| Formula | Space group | System | Method | Result |
|---|---|---|---|---|
| Zr5Ge3P | P63/mcm | (10-10) surface | ML-r2SCAN+rVV10 | work function 4.44 eV |
| WOS | P-6m2, #187 | S_O–O_S double antisite, charge: 0 | ML-r2SCAN+rVV10 | energy to exchange two nearby atoms 1.47 eV |